Machine-learning estimates, not calculations

When the Ca_Al-V_Al pair in theta-Al2O3 is calculated with estimated HSE06 (remark: shallow levels aren't counted), the ε(-1/-2) above the valence band maximum is 1.82 eV.
When the nearest-neighbour pair of the Mn-on-Hf substitution and one Ti atom in place of a host Hf atom in monoclinic HfO2 (space group P21/c) is calculated with surrogate HSE06 (remark: shallow levels aren't counted), the 0/-1 thermodynamic level (from VBM) is 1.83 eV.